Surrogate-model predictions

Crystal & Symmetry & System & Theory & Remark & Result \\
\hline
indium(III) phosphide & - & $\mathrm{Fe_{In}}$-$\mathrm{Na_{In}}$ pair & ML-estimated HSE06 & - & binding energy (positive if they attract) (Fe_In(0) + Na_In(-2) → Fe_In–Na_In(-2)) 0.1 eV \\
zinc(II) oxide & - & $\mathrm{V_{Zn}}$-$\mathrm{Be_{i}}$ pair & ML-estimated HSE06 & - & binding energy (positive if they attract) (v_Zn(-2) + Be_i(+2) → v_Zn–Be_i(0)) 4.15 eV \\
alpha-quartz SiO2 & P3221 & vacancy of O next to interstitial N & ML-HSE06 & - & binding energy (positive if they attract) (v_O(0) + N_i(+1) → v_O–N_i(+1)) 3.95 eV \\
tetragonal zirconium orthosilicate & I4$_{1}$/amd & $\mathrm{Nb_{Zr}}$-$\mathrm{W_{Zr}}$ pair & ML-estimated HSE06 & - & binding energy (positive if they attract) (Fermi level at the valence band's top) -0.49 eV \\
hexagonal tungsten disulphide & P6$_{3}$/mmc & migration of the tin interstitial, bulk 2H, charge state +2 & surrogate r2SCAN & - & migration barrier 1.44 eV \\
anatase (titania) & - & $\mathrm{Ca_{Ti}}$-$\mathrm{H_{i}}$ pair & surrogate HSE06 & - & binding energy (positive if they attract) (Fermi level at mid-gap) 0.24 eV \\
4H-silicon carbide & - & $\mathrm{Sb_{Si}}$-$\mathrm{Zr_{Si}}$ pair & estimated HSE06 & - & binding energy (positive if they attract) (Sb_Si(+1) + Zr_Si(0) → Sb_Si–Zr_Si(+1)) -0.05 eV \\
beta-silicon nitride & P6$_{3}$/m & $\mathrm{Li_{Si}}$-$\mathrm{Mg_{Si}}$ pair & ML-HSE06 & shallow levels aren't counted & transition level above valence band (0/-1) 1.06 eV \\
monoclinic aluminium oxide & C2/m & migration of the selenium interstitial, θ-phase, charge state 0 & estimated r2SCAN & - & migration barrier 0.2 eV \\
hafnon (hafnium orthosilicate) & - & $\mathrm{Ag_{Hf}}$-$\mathrm{As_{O}}$ pair & ML-HSE06 & - & binding energy (positive if they attract) (Ag_Hf(-3) + As_O(+1) → Ag_Hf–As_O(-2)) 2.1 eV \\
monoclinic ordered Hf$_{0.5}$Zr$_{0.5}$O$_{2}$ & Pc & $\mathrm{Sr_{Zr}}$-$\mathrm{K_{i}}$ pair, long-range-ordered alloy & ML-HSE06 & - & binding energy (positive if they attract) (Sr_Zr(0) + K_i(+1) → Sr_Zr–K_i(+1)) 0.38 eV \\
polar orthorhombic hafnium dioxide & Pca2$_{1}$ & $\mathrm{Lu_{Hf}}$-$\mathrm{Ta_{Hf}}$ pair & ML-estimated HSE06 & - & binding energy (positive if they attract) (Lu_Hf(-1) + Ta_Hf(+1) → Lu_Hf–Ta_Hf(0)) 0.26 eV \\
zinc-blende GaSb & F-43m & Sr on Ga's site next to Ta on Ga's site & surrogate HSE06 & shallow levels aren't counted & transition level above valence band (0/-1) 0.04 eV \\
monoclinic IGZO & P2/m & $\mathrm{Cd_{Ga}}$-$\mathrm{Sn_{In}}$ pair, long-range-ordered alloy & ML-predicted HSE06 & - & binding energy (positive if they attract) (between neutral defects) 2.7 eV \\
GaAs & F-43m & Re migration by the vacancy mechanism, zinc-blende, on Ga's site, paired with a vacancy of Ga, charge +1 & ML-estimated r2SCAN & - & migration barrier 2.31 eV \\
wurtzite BeO & P63mc & Re on Be's site next to interstitial Na & ML-predicted HSE06 & - & binding energy (positive if they attract) (between neutral defects) 2.89 eV \\
rutile GeO2 & P42/mnm & I on O's site next to Ti on Ge's site & surrogate HSE06 & - & binding energy (positive if they attract) (Fermi level at the conduction band's bottom) 0.13 eV \\
orthorhombic disilicon dinitride oxide & Cmc2$_{1}$ & $\mathrm{Mo_{Si}}$-$\mathrm{K_{i}}$ pair & ML-HSE06 & shallow levels aren't counted & transition level below conduction band (+3/+2) 5.79 eV \\
zinc telluride & - & vacancy-mediated tin diffusion on the zinc sublattice, charge state -2 & ML-estimated r2SCAN & - & migration barrier 1.45 eV \\
molybdenite (molybdenum(IV) sulfide) & P6$_{3}$/mmc & $\mathrm{Al_{Mo}}$-$\mathrm{Zr_{Mo}}$ pair & ML-HSE06 & shallow levels aren't counted & transition level above valence band (-3/-4) 1.28 eV \\
cubic boron arsenide & F$\bar{4}$3m & migration of the hafnium interstitial, zinc-blende, charge state 0 & surrogate HSE06 & - & migration barrier 2.81 eV \\
magnesia & - & $\mathrm{C_{O}}$-$\mathrm{Co_{i}}$ pair & surrogate HSE06 & - & binding energy (positive if they attract) (C_O(+4) + Co_i(+3) → C_O–Co_i(+7)) -2.78 eV \\
2H-tungsten diselenide & - & $\mathrm{Al_{W}}$-$\mathrm{Ti_{W}}$ pair & ML-estimated HSE06 & - & binding energy (positive if they attract) (Al_W(-1) + Ti_W(0) → Al_W–Ti_W(-1)) 0.25 eV \\
monoclinic gallia & C2/m & vacancy-mediated arsenic diffusion on the oxygen sublattice, β-phase, charge state -1 & ML-HSE06 & - & migration barrier 3.78 eV \\